{"compound": "BaPt2P3", "space_group": "P21/c", "system": "S replacing P", "method": "ML-r2SCAN with HSE06 band edges", "remark": "further charges may be stable", "charge-state transition level (0/+1) referenced to the VBM [eV]": 0.44}
{"compound": "W3Ni on a SiO2 substrate", "method": "ML-DFT-r2SCAN", "remark": "a learned potential made the glass", "unrelaxed W_sep [J/m^2]": 1.46}
{"compound": "NaCoO2", "space_group": "I-42d", "method": "ML-r2SCAN+U and HSE06", "electronic contribution to the dielectric constant": 4.10}
{"compound": "HfZnAl2", "space_group": "I4/mmm", "system": "(114) surface", "method": "ML-DFT-PBEsol", "workfunction [eV]": 4.17}
{"compound": "La2TiRh4Sb3", "space_group": "P-4m2", "method": "ML-DFT-r2SCAN", "ΔH_f [eV/atom]": -0.96}
{"compound": "Hf (0001) in contact with CaMoO4 (112)", "method": "ML-r2SCAN+rVV10 with HSE06 band edges", "E_c − E_F at the interface [eV]": 0.55}
{"compound": "a-Te-Ge (7 at.% Ge, balance Te)", "method": "ML-DFT-r2SCAN", "remark": "a learned potential made the glass", "static relative permittivity": 36.7}
{"compound": "Cu3As", "space_group": "I4/mmm", "system": "(101) surface", "method": "ML-DFT-r2SCAN", "ΔE_ads(H2O) at the r²SCAN level [eV]": -0.33}
{"compound": "BaAs2(P2O7)2", "space_group": "P-1", "system": "(010) surface, from the bulk band edges", "method": "ML-r2SCAN+U", "ionization potential (IP) [eV]": 7.99}
{"compound": "Co-B-C amorphous alloy (13 at.% B and 6 at.% C, balance Co)", "method": "ML-DFT-r2SCAN", "remark": "a learned potential made the glass; the modulus is about 15% above a fully relaxed glass's", "Young's modulus [GPa]": 170}
{"compound": "Pt (111) in contact with KBr (110)", "method": "ML-r2SCAN+rVV10 with HSE06 band edges", "E_c − E_F at the interface [eV]": 2.92}
{"compound": "Mg6V2O9", "space_group": "R-3", "method": "ML-r2SCAN+U", "ΔH_f [eV/atom]": -2.89}
{"compound": "RbGaO2", "space_group": "I-42d", "method": "ML-DFT-r2SCAN", "ΔH_f [eV/atom]": -2.02}
{"compound": "Ho2Co2Zn", "space_group": "C2/c", "method": "ML-DFT-r2SCAN", "rigidity modulus [GPa]": 31.1}
{"compound": "HgLaPtAuAs2", "space_group": "Pmma", "method": "ML-DFT-r2SCAN", "ΔH_f [eV/atom]": -0.69}
{"compound": "PbBe3ScAlO7", "space_group": "Cmc21", "system": "single Be ↔ Pb site swap, charge: 0", "method": "ML-DFT-r2SCAN", "defect formation energy E_form of a closely spaced antisite pair [eV]": 3.41}
{"compound": "LuNbO4", "space_group": "P2/c", "system": "Mg replacing Lu", "method": "ML-r2SCAN with HSE06 band edges", "remark": "further charges may be stable", "charge-state transition level (−1/0) referenced to the VBM [eV]": 0.80}
{"compound": "Al3B2Rh", "space_group": "P4/mmm", "method": "ML-DFT-r2SCAN", "plasma energy ħω_p [eV]": 5.23}
{"compound": "PdIn2", "space_group": "Fm-3m", "system": "Pd and In on each other's sites, charge: 0", "method": "ML-DFT-r2SCAN", "defect formation energy E_form of a closely spaced antisite pair [eV]": 1.84}
{"compound": "MnYCrS4", "space_group": "Imma", "method": "ML-DFT-r2SCAN", "remark": "without LO-TO splitting", "highest phonon wavenumber at q = 0 (without LO–TO splitting) [cm⁻¹]": 351}
{"compound": "Eu", "space_group": "Im-3m", "system": "dilute V dopant", "method": "ML-DFT-r2SCAN", "solution energy relative to the elemental solute [eV]": 1.33}
{"compound": "Ti (0001) in contact with quartz-structured SiO2 (0001)", "method": "ML-r2SCAN+rVV10", "remark": "this method failed a lab check", "separation work [J/m^2]": 0.64}
{"compound": "Pa2ZnS6", "space_group": "C2/c", "method": "ML-DFT-HSE06", "predicted energy gap [eV]": 2.18}
{"compound": "Na2GeN2", "space_group": "I4/mmm", "system": "C replacing N", "method": "ML-DFT-HSE06", "remark": "further charges may be stable", "charge-state transition level (−1/0) referenced to the VBM [eV]": 1.77}
{"compound": "PdSi on an Al2O3 substrate", "method": "ML-DFT-r2SCAN", "remark": "a learned potential made the glass; this method failed a lab check", "effective work function (EWF) [eV]": 4.32}
{"compound": "GdZnSn2", "space_group": "P-43n", "method": "ML-r2SCAN, quasi-harmonic to first order", "average linear CTE at 300 K (r2SCAN) [×10⁻⁶ K⁻¹]": 17.9}
{"compound": "Tl3IBrF", "space_group": "P21/m", "system": "O replacing F", "method": "ML-DFT-HSE06", "remark": "further charges may be stable", "charge-state transition level (−1/0) referenced to the VBM [eV]": 0.49}
{"compound": "InCrO4", "space_group": "Pnc2", "method": "ML-r2SCAN+U and HSE06", "static dielectric constant ε_0": 19.9}
{"compound": "Al8SiO14", "space_group": "Pmc21", "system": "single Si ↔ Al site swap, charge: 0", "method": "ML-DFT-r2SCAN", "defect formation energy E_form of a closely spaced antisite pair [eV]": 0.20}
{"compound": "GdAgNb2O7", "space_group": "I-4m2", "method": "ML-DFT-r2SCAN", "static dielectric constant ε_0": 69}
{"compound": "In0.125Al0.625Ga0.25As0.3125Sb0.6875/AlAsSb (Sb content 81.25%) heterojunction, pseudomorphic on GaSb(001)", "method": "ML-HSE06+SOC", "remark": "this method failed a lab check", "valence-band edge of In0.125Al0.625Ga0.25As0.3125Sb0.6875 above that of AlAs0.1875Sb0.8125 [eV]": 0.13}
{"compound": "RuMgAg2Se4", "space_group": "I-42m", "method": "ML-DFT-r2SCAN", "ΔH_f [eV/atom]": -0.39}